Predictions of a model fitted to DFT for materials that may not exist (not first-principles results).

At the ML-r2SCAN+rVV10 level, Rb2AgBr3 (space group Pnma) shows a vibrational free energy (1000 K) of -589 meV/atom.
According to ML-r2SCAN, Ca4GeP4 (space group P42/nmc) has a vibrational free energy (1000 K) of -348 meV/atom.
According to ML-r2SCAN, Na4CdOF4 (space group P42/m) has a vibrational free energy (1000 K) of -314 meV/atom.
At the ML-r2SCAN level, BeCu2O2 (space group I41/amd, no. 141) shows a vibrational free energy (1000 K) of -218 meV/atom.
According to ML-r2SCAN+U, Ta9SnO25 (space group C2, no. 5) has a vibrational free energy (1000 K) of -223 meV/atom.
At the ML-r2SCAN level, Ni4Ge3Sn (space group P21/m, no. 11) shows a vibrational free energy (1000 K) of -372 meV/atom.
At the ML-r2SCAN level, SrCuMg(PO4)2 (space group P-1) shows a vibrational free energy (1000 K) of -167 meV/atom.
At the ML-r2SCAN+U level, Sr6BiFe(AlO3)6 (space group R-3, no. 148) shows a vibrational free energy (1000 K) of -224 meV/atom.
At the ML-r2SCAN+rVV10 level, Ba6TeS5 (space group C2/m, no. 12) shows a vibrational free energy (1000 K) of -477 meV/atom.
At the ML-r2SCAN level, BiTa7S19 (space group P-6c2, no. 188) shows a vibrational free energy (1000 K) of -335 meV/atom.
According to ML-r2SCAN, Bi2MgTiO6 (space group R3) has a vibrational free energy (1000 K) of -256 meV/atom.
At the ML-r2SCAN level, SrCuBiO6 (space group P312, no. 149) shows a vibrational free energy (1000 K) of -241 meV/atom.
At the ML-r2SCAN level, Cu2TiO5 (space group P-1, no. 2) shows a vibrational free energy (1000 K) of -196 meV/atom.
At the ML-r2SCAN level, praseodymium oxyselenide (Pr2O2Se) (space group I4/mmm, no. 139) shows a vibrational free energy (1000 K) of -337 meV/atom.
At the ML-r2SCAN level, SrTm2Al2SeS5 (space group P-3m1, no. 164) shows a vibrational free energy (1000 K) of -359 meV/atom.
According to ML-r2SCAN, GdSbO3 (space group R-3) has a vibrational free energy (1000 K) of -285 meV/atom.
According to ML-r2SCAN, Ta7InNi7Sn (space group I222, no. 23) has a vibrational free energy (1000 K) of -395 meV/atom.
At the ML-r2SCAN level, rubidium calcium fluoride (RbCaF3) (space group P212121, no. 19) shows a vibrational free energy (1000 K) of -368 meV/atom.
According to ML-r2SCAN+U, aluminum vanadate (AlVO4) (space group Cmm2, no. 35) has a vibrational free energy (1000 K) of -134 meV/atom.
At the ML-r2SCAN level, Cs3CrO4F (space group Immm, no. 71) shows a vibrational free energy (1000 K) of -391 meV/atom.
At the ML-r2SCAN level, CaSr2MgSi2O8 (space group P-3m1) shows a vibrational free energy (1000 K) of -204 meV/atom.
At the ML-r2SCAN level, Ag2CuVO4 (space group P1, no. 1) shows a vibrational free energy (1000 K) of -323 meV/atom.
At the ML-r2SCAN+rVV10 level, Cs2HfSe3 (space group P21/m) shows a vibrational free energy (1000 K) of -551 meV/atom.
At the ML-r2SCAN+rVV10 level, Na3GeO3 (space group P21/c, no. 14) shows a vibrational free energy (1000 K) of -272 meV/atom.
At the ML-r2SCAN level, Sr8SiGeN8 (space group I-42d, no. 122) shows a vibrational free energy (1000 K) of -291 meV/atom.
At the ML-r2SCAN+U+rVV10 level, CsRbCo2Br8 (space group P-1, no. 2) shows a vibrational free energy (1000 K) of -563 meV/atom.
According to ML-r2SCAN, lutetium oxyselenide (Lu2O2Se) (space group P43, no. 78) has a vibrational free energy (1000 K) of -316 meV/atom.
At the ML-r2SCAN+rVV10 level, ScIrSe3 (space group R3m, no. 160) shows a vibrational free energy (1000 K) of -387 meV/atom.
At the ML-r2SCAN+rVV10 level, Fr2Li7Ca7Sb10 (space group P-6m2, no. 187) shows a vibrational free energy (1000 K) of -432 meV/atom.
According to ML-r2SCAN, K3Bi3ZrS8 (space group R-3m, no. 166) has a vibrational free energy (1000 K) of -426 meV/atom.
According to ML-r2SCAN+rVV10, CsNiTe (space group Pmma, no. 51) has a vibrational free energy (1000 K) of -546 meV/atom.
According to ML-r2SCAN, GaCrS3 (space group Pnma) has a vibrational free energy (1000 K) of -298 meV/atom.